ML-DFT (r2SCAN) gives VNiRuAl in R3 a bulk elastic modulus of 217 GPa.
ML-r2SCAN+rVV10 with HSE06 band edges predicts that the interface between TiN(001) and ZrO$_2$(001) (baddeleyite type) has an n-type barrier height of 0.87 eV.
ML-DFT (r2SCAN) predicts that SrMnNiP2 in I-4m2 has an estimated bandgap of 0.00 eV.
ML-r2SCAN+D4 gives TaRhN$_4$(001) in Pmn2$_1$, orthorhombic a surface formation energy of 1.39 J m⁻².
ML-r2SCAN with HSE06 band edges gives an AuIn$_2$/β-Ga$_2$O$_3$($\bar{2}$01) Schottky junction (remark: this method failed a lab check) an n-type barrier height of 0.50 eV.
ML-DFT (r2SCAN) predicts that a VZn$_3$/AlAs(001) Schottky junction has a specific interfacial energy of 0.97 J m⁻².
ML-r2SCAN with HSE06 band edges predicts that an Ir$_2$P/InGaP$_2$(001) Schottky junction (remark: this method failed a lab check) has an n-type barrier height of 0.79 eV.
ML-r2SCAN+rVV10 gives Fm-3m Ni(100) on Pnma PtSi(101) (remark: this method failed a lab check) a work of separation per unit area of 3.95 J m⁻².